# Surrogate-model predictions for materials that may not exist

When I-4 Ni3P(101) on P-3m1 ZrSe2(0001) is calculated with ML-r2SCAN+rVV10 with HSE06 band edges (remark: this method failed a lab check), the n-type Schottky barrier is 0.21 eV.
We ran ML-r2SCAN+rVV10 with HSE06 band edges on a film of Pm-3m RuAl(100) on Fm-3m MgSe(100) (remark: this method failed a lab check) and found that its n-type Schottky barrier is 0.39 eV.
We ran ML-r2SCAN+rVV10 with HSE06 band edges on Fm-3m Al(100) on Pnma GdGaO3(001) (remark: this method failed a lab check; 4f levels left out) and found that its n-type Schottky barrier is 1.62 eV.
We ran ML-r2SCAN+rVV10 with HSE06 band edges on a film of Pm-3m LaCd(111) on Pnma CaSc2O4(001) (remark: this method failed a lab check) and found that its n-type Schottky barrier is 0.76 eV.
When a film of P21/m MoTe2(001) on C2/c LuNbO4(110) is calculated with ML-r2SCAN+rVV10 with HSE06 band edges (remark: this method failed a lab check), the n-type Schottky barrier is 3.44 eV.
When a film of Fm-3m Ca(100) on C2/m Y2Si2O7(110) is calculated with ML-r2SCAN+rVV10 with HSE06 band edges (remark: this method failed a lab check), the n-type Schottky barrier is 0.99 eV.
We ran ML-r2SCAN+rVV10 with HSE06 band edges on a film of P63/mmc Ti3SiC2(0001) on P63mc ZnO(10-10) (remark: this method failed a lab check) and found that its n-type Schottky barrier is -0.17 eV.
When a film of P-6m2 WN(10-10) on I41/a SrZnF4(101) is calculated with ML-r2SCAN+rVV10 with HSE06 band edges (remark: this method failed a lab check), the n-type Schottky barrier is 2.58 eV.
We ran ML-r2SCAN+rVV10 with HSE06 band edges on a film of P4/mmm FePt(001) on Pnma CaZrO3(010) (remark: this method failed a lab check) and found that its n-type Schottky barrier is 1.70 eV.
We ran ML-r2SCAN+rVV10 with HSE06 band edges on a film of Pnma HfSi(210) on F-43m NdPdBi(100) (remark: this method failed a lab check; 4f levels left out) and found that its n-type Schottky barrier is 0.30 eV.
We ran ML-r2SCAN+rVV10 with HSE06 band edges on Pm-3m ScAl3(110) on Pm-3m RbAu(110) (remark: this method failed a lab check) and found that its n-type Schottky barrier is -0.23 eV.
When a film of P4/mmm FePt(001) on I-43m Ca4Al6O13(100) is calculated with ML-r2SCAN+rVV10 with HSE06 band edges (remark: this method failed a lab check), the n-type Schottky barrier is 1.54 eV.
We ran ML-r2SCAN+rVV10 with HSE06 band edges on a film of P63/mmc Ti3SiC2(0001) on I-4 BAsO4(100) (remark: this method failed a lab check) and found that its n-type Schottky barrier is 1.96 eV.
When a film of Fd-3m LuIr2(111) on Fm-3m RbCl(100) is calculated with ML-r2SCAN+rVV10 with HSE06 band edges (remark: this method failed a lab check), the n-type Schottky barrier is 1.22 eV.
We ran ML-r2SCAN+rVV10 with HSE06 band edges on a film of P63/mmc Ru(10-10) on Fm-3m SrF2(111) (remark: this method failed a lab check) and found that its n-type Schottky barrier is 3.22 eV.
We ran ML-r2SCAN+rVV10 with HSE06 band edges on a film of P4132 Nb3Al2C(100) on P2/c MgWO4(11-1) (remark: this method failed a lab check) and found that its n-type Schottky barrier is 0.47 eV.
We ran ML-r2SCAN+rVV10 with HSE06 band edges on Pm-3m TiIr3(100) on F-43m ZnS(110) (remark: this method failed a lab check) and found that its n-type Schottky barrier is 1.16 eV.
When a film of P-3m1 NiTe2(0001) on R-3c Ga2O3(0001) is calculated with ML-r2SCAN+rVV10 with HSE06 band edges (remark: this method failed a lab check), the n-type Schottky barrier is 2.14 eV.
We ran ML-r2SCAN+rVV10 with HSE06 band edges on a film of I41/amd Mo2N(100) on F-43m BeTe(110) (remark: this method failed a lab check) and found that its n-type Schottky barrier is 1.37 eV.
When a film of Fm-3m Ir(100) on Cmc21 Rb2Se3(010) is calculated with ML-r2SCAN+rVV10 with HSE06 band edges (remark: this method failed a lab check), the n-type Schottky barrier is 0.18 eV.
When a film of I4/mmm TiAl3(101) on Pnma NdGaO3(100) is calculated with ML-r2SCAN+rVV10 with HSE06 band edges (remark: this method failed a lab check; 4f levels left out), the n-type Schottky barrier is 1.51 eV.
When Pm-3n V3Sn(111) on P42/mnm MgF2(100) is calculated with ML-r2SCAN+rVV10 with HSE06 band edges (remark: this method failed a lab check), the n-type Schottky barrier is 2.13 eV.
When a film of P6422 TaSi2(10-10) on P63/mmc Al5C3N(0001) is calculated with ML-r2SCAN+rVV10 with HSE06 band edges (remark: this method failed a lab check), the n-type Schottky barrier is 0.61 eV.
When a film of Pmmn Cu3Sn(021) on Pmc21 AlInN2(100) [wurtzite (11-20)] is calculated with ML-r2SCAN+rVV10 with HSE06 band edges (remark: this method failed a lab check), the n-type Schottky barrier is 0.77 eV.